ML estimates for materials that may not exist (not calculations):

AgInTe2(110)/TeO3(11-20) stack; ML-r2SCAN+rVV10 with HSE06 band edges; VBO (film relative to the substrate): 3.02 eV